These calculated values have been blurred a little, so none is exact

According to approximate HSE06 hybrid DFT, Be_Al-Li_Al in 2H-aluminium nitride has a pair binding energy (Be_Al⁻ + Li_Al²⁻ ⇌ (Be_Al-Li_Al)³⁻, positive means attraction) of -1.64 eV.
According to approximate HSE06 hybrid DFT, Hf on La's site next to a vacancy of La in hexagonal La2O3 (space group P-3m1) (remark: a level of Hf_La(0) may be missing; the host may rearrange around v_La(0)) has a pair binding energy (neutral pair from neutral constituents, positive means attraction) of 4.73 eV.